Surrogate-model predictions (not first-principles results)

ScNb4Ru5 (P4/mmm) by ML-DFT-r2SCAN => sunlight absorbed by an opaque piece 40.5 %